Estimated by a model fitted to DFT

{"formula": "Pnma CaZrO3(100) on Fm-3m K2Te(110)", "xc": "surrogate r2SCAN+rVV10", "W_sep [J/m2]": 0.8}
{"formula": "cubic Rb2Se(111) with a monoclinic MoO2(10-1) overlayer", "xc": "surrogate r2SCAN+rVV10", "remark": "this method failed a lab check: work of separation", "W_sep [J/m2]": 0.5}
{"formula": "cubic Mo3Ge(100) with a hexagonal NbAu2(11-20) overlayer", "xc": "surrogate r2SCAN+rVV10", "W_sep [J/m2]": 3.8}
{"formula": "cubic RuAl(110) with a tetragonal CrO2(100) overlayer", "xc": "surrogate r2SCAN+rVV10", "W_sep [J/m2]": 3}
{"formula": "tetragonal NiF2(110) with a cubic TaC(100) overlayer", "xc": "surrogate r2SCAN+rVV10", "remark": "this method failed a lab check: work of separation", "W_sep [J/m2]": 1.4}
{"formula": "cubic Ba2MgWO6(111) with an antiperovskite Ti3AlN(110) overlayer", "xc": "surrogate r2SCAN+rVV10", "remark": "this method failed a lab check: work of separation", "W_sep [J/m2]": 2.3}
{"formula": "cubic CaO(100) with an anti-ThCr2Si2-type La2BiO2(103) overlayer", "xc": "surrogate r2SCAN+rVV10", "remark": "this method failed a lab check: work of separation", "W_sep [J/m2]": 0.7}
{"formula": "TiO2(110) [P42/mnm] with a tetragonal TaTe4(100) overlayer", "xc": "surrogate r2SCAN+rVV10", "remark": "this method failed a lab check: work of separation", "W_sep [J/m2]": 0.4}
{"formula": "cubic PtP2(110) with a hexagonal WS2(0001) overlayer", "xc": "surrogate r2SCAN+rVV10", "W_sep [J/m2]": 0.3}
{"formula": "tetragonal Hf2Ge(112) with a hcp Tl(0001) overlayer", "xc": "surrogate r2SCAN+rVV10", "W_sep [J/m2]": 1.9}
{"formula": "monoclinic Cu2SiSe3(010) with an orthorhombic PtSi(101) overlayer", "xc": "surrogate r2SCAN+rVV10", "remark": "this method failed a lab check: work of separation", "W_sep [J/m2]": 1.4}
{"formula": "bcc W(111) with an orthorhombic Pd3Te2(010) overlayer", "xc": "surrogate r2SCAN+rVV10", "W_sep [J/m2]": 3.7}
{"formula": "hexagonal InN(10-10) with a MAX-phase Ti2GaN(0001) overlayer", "xc": "surrogate r2SCAN+rVV10", "remark": "this method failed a lab check: work of separation", "W_sep [J/m2]": 4.3}
{"formula": "R-3m NaLuS2(0001) on Fm-3m CaO(100)", "xc": "surrogate r2SCAN+rVV10", "W_sep [J/m2]": 0.6}
{"formula": "cubic MgPd(100) with a cubic ZrMo2(111) overlayer", "xc": "surrogate r2SCAN+rVV10", "W_sep [J/m2]": 4.1}
{"formula": "cubic BeSe(110) with a cubic PtSn2(110) overlayer", "xc": "surrogate r2SCAN+rVV10", "remark": "this method failed a lab check: work of separation", "W_sep [J/m2]": 0.3}
{"formula": "bcc Ta(111) with a tetragonal YSi2(103) overlayer", "xc": "surrogate r2SCAN+rVV10", "W_sep [J/m2]": 3.9}
{"formula": "GaSe(0001) [P63/mmc] with a rhombohedral TlSbTe2(10-14) overlayer", "xc": "surrogate r2SCAN+rVV10", "W_sep [J/m2]": 0.3}
{"formula": "tetragonal GeO2(101) with an orthorhombic NiGe(001) overlayer", "xc": "surrogate r2SCAN+rVV10", "remark": "this method failed a lab check: work of separation", "W_sep [J/m2]": 1.2}
{"formula": "Pm-3m PrHg(100) on R-3m B13C2(01-12)", "xc": "surrogate r2SCAN+rVV10", "W_sep [J/m2]": 4}
{"formula": "Ir(111)/Nb2O5(111) (B-type pentoxide type) interface", "xc": "surrogate r2SCAN+rVV10", "remark": "this method failed a lab check: a work of adhesion's change between two substrates", "W_sep [J/m2]": 1.4}
{"formula": "Pa-3 PtP2(110) on Pm-3m CsPbCl3(110)", "xc": "surrogate r2SCAN+rVV10", "W_sep [J/m2]": 0.6}
{"formula": "TaN(11-20) [P-6m2] with a cubic V3Sb(110) overlayer", "xc": "surrogate r2SCAN+rVV10", "W_sep [J/m2]": 5.1}
{"formula": "fluorite-type NiSi2(111) with an orthorhombic BaPd(010) overlayer", "xc": "surrogate r2SCAN+rVV10", "W_sep [J/m2]": 1.6}
{"formula": "Al(001)/Si2N2O(110) (sinoite type) interface", "xc": "surrogate r2SCAN+rVV10", "remark": "this method failed its lab check", "W_sep [J/m2]": 1.6}
{"formula": "P4/mmm TaRu(110) on P4/mbm Nb3Si2(110)", "xc": "surrogate r2SCAN+rVV10", "W_sep [J/m2]": 4.7}
{"formula": "Ce(111) on Nb2O5(100) (B-type pentoxide structure)", "xc": "surrogate r2SCAN+rVV10", "remark": "this method failed a lab check: a work of adhesion's change between two substrates", "W_sep [J/m2]": 2.7}
{"formula": "orthorhombic ScGe2(021) with a CsCl-type ThTe(110) overlayer", "xc": "surrogate r2SCAN+rVV10", "W_sep [J/m2]": 2}
{"formula": "cubic LaCd(110) with an orthorhombic Nb2C(100) overlayer", "xc": "surrogate r2SCAN+rVV10", "W_sep [J/m2]": 2.5}
{"formula": "Sr(001)/NiSi2(110) (fluorite type) interface", "xc": "surrogate r2SCAN+rVV10", "remark": "this method has passed no lab check, and failed one on pairs that react", "W_sep [J/m2]": 1.9}
{"formula": "cubic Ge(100) with a cubic SrHg(110) overlayer", "xc": "surrogate r2SCAN+rVV10", "remark": "this method failed a lab check: work of separation", "W_sep [J/m2]": 1.7}
{"formula": "tetragonal AgIn5Se8(001) with a tetragonal CuAu(001) overlayer", "xc": "surrogate r2SCAN+rVV10", "remark": "this method failed a lab check: work of separation", "W_sep [J/m2]": 1.4}